1. ZnTe0.5625Se0.4375/CdTe0.0625Se0.9375 heterojunction, pseudomorphic on GaSb(110): ML-HSE06 + SOC (remark: this method failed a lab check) electron barrier from the first layer into the second -0.7 eV
2. cubic Mg8Te7Se (space group F-43m): ML-r2SCAN+rVV10 mean lattice thermal conductivity with one isotope of each element at 300 K by the Boltzmann equation in r2SCAN 10 W/(m K)